Machine-learning estimates, not calculations

Ac(111) on top of Ba2ZnN2(101) was studied in ML-predicted r2SCAN+rVV10 (remark: this method failed a lab check: work of separation), where its separation work equals 1.2 J m⁻².
SrF2(111) on top of BaSnO3(100) was studied in ML-predicted r2SCAN+rVV10, where its separation work equals 0.6 J m⁻².
Pnma Ru4Si3(001) on P63/mmc TlInS2(10-10) was studied in ML-predicted r2SCAN+rVV10 (remark: this method failed a lab check: work of separation), where its separation work equals 1.2 J m⁻².
R-3m LiPb(11-20) on P4/mbm Mo3B2(110) was studied in ML-predicted r2SCAN+rVV10, where its separation work equals 2.4 J m⁻².
F-43m CdTe(110) on P-43m Cu3TaSe4(110) was studied in ML-predicted r2SCAN+rVV10, where its separation work equals 0.5 J m⁻².
Within ML-predicted r2SCAN+rVV10, Nb(100) on top of ZnAl2S4(100) (remark: this method failed a lab check: work of separation) is found to have a separation work of 2.9 J m⁻².
Cr(100) on top of PbS(100) was studied in ML-predicted r2SCAN+rVV10 (remark: this method failed a lab check: work of separation), where its separation work equals 2.5 J m⁻².
Within ML-predicted r2SCAN+rVV10, SrNbO3(010) on top of MnPt(001) is found to have a separation work of 3.4 J m⁻².